Rough figures, taken from calculations and perturbed at random

## 4H-SiC, (S$_{C}$ + O$_{i}$) complex
approximate HSE results
association energy (energy cost of separating the pair) for neutral pair from neutral constituents: 2.05 eV